Surrogate-model predictions

* alpha-Ge, In_Ge-Te_Ge pair: surrogate HSE06 energy lowering upon pairing, In_Ge(-1) + Te_Ge(+2) → In_Ge–Te_Ge(+1) 0.89 eV
* θ-Al2O3, Fe_i defect with the Ti-on-Al substitution as its nearest neighbour: ML-estimated HSE06 energy lowering upon pairing, Ti_Al(-1) + Fe_i(0) → Ti_Al–Fe_i(-1) 0.68 eV
* zircon, ZrSiO4, Sb_Si-V_Si pair: ML-predicted HSE06 pair binding energy (Sb_Si(+1) + v_Si(0) → Sb_Si–v_Si(+1)) 0.5 eV
* CaF2 in Fm-3m, complex of a Ba_Ca substitution and substitutional Mg on the Ca sublattice: ML-predicted HSE06 binding energy (positive if they attract) (Fermi level at mid-gap) 0.31 eV
* diamond cubic Si, 1NN complex of the F_Si substitutional defect with substitutional B on the Si site: surrogate HSE06 binding energy (positive if they attract) (B_Si(-1) + F_Si(+3) → B_Si–F_Si(+2)) 1.6 eV
* polar orthorhombic HfO2, N_O substitutional defect paired with Re substituting for Hf at nearest-neighbour distance: estimated HSE06 binding energy of the neutral pair 2.71 eV
* α-quartz SiO2, Zr occupying one Si site with the Fe_i defect as its nearest neighbour: estimated HSE06 Fermi-level-dependent binding energy at the valence band's top 0.42 eV
* β-Ga2O3, one C atom in place of a host O atom directly beside La occupying one Ga site: ML-predicted HSE06 binding energy (positive if they attract) (C_O(+1) + La_Ga(0) → C_O–La_Ga(+1)) 0.55 eV
* zinc-blende GaP in F-43m, complex of a cobalt atom at an interstitial site and an extra, interstitial nitrogen atom: estimated HSE06 neutral-state association energy 1.98 eV
* crystalline InGaZnO4, with Ga and Zn ordered in rows, nearest-neighbor pair of a Ta_Ga substitution and an O atom occupying an In site: ML-estimated HSE06 pair binding energy at total charge +1 1.2 eV
* zinc-blende CdTe, single Mo atom replacing Cd paired with Zn occupying one Cd site at nearest-neighbour distance: estimated HSE06 binding energy (positive if they attract) (between neutral defects) 0.03 eV
* cubic Y2O3 in Ia-3, complex of a Hf atom occupying an Y site and substitutional Ti on the Y sublattice: estimated HSE06 charge-neutral pair binding energy 0.62 eV